Machine-learning estimates, not calculations

1. CoPt (001)/Hf5Si3 (10-10): estimated r²SCAN+rVV10 work of separation (WoS) 5.28 J/m2
2. cubic La (111)/InGaN2 (010) [wurtzite (10-10)]: estimated r²SCAN+rVV10 (remark: this method failed a lab check: work of separation) work of separation (WoS) 3.08 J/m2
3. P21/m MoTe2(001) on P63/mcm Hf5Ge3(10-11): estimated r²SCAN+rVV10 work of separation (WoS) 1.56 J/m2
4. LiPb (01-12)/HgCdO2 (11-1): estimated r²SCAN+rVV10 (remark: this method failed a lab check: work of separation) work of separation (WoS) 1.24 J/m2
5. Fe3Al (100)/Au (100): estimated r²SCAN+rVV10 work of separation (WoS) 3.88 J/m2
6. Zr2Si (211)/Rb2HgO2 (001): estimated r²SCAN+rVV10 (remark: this method failed a lab check: work of separation) work of separation (WoS) 0.33 J/m2
7. V3Sn (100)/Cr3C2 (100): estimated r²SCAN+rVV10 work of separation (WoS) 4.74 J/m2
8. TaGe2 (0001)/CuS (0001): estimated r²SCAN+rVV10 work of separation (WoS) 1.77 J/m2